Within ML-r2SCAN meta-GGA, Ta6AlCr5FeAu (space group R3m) is found to have a Drude plasma frequency of 2.42 eV. Within ML-r2SCAN meta-GGA, CaLa2FeC4 (space group C2/m, No. 12) is found to have a Drude plasma frequency of 1.68 eV.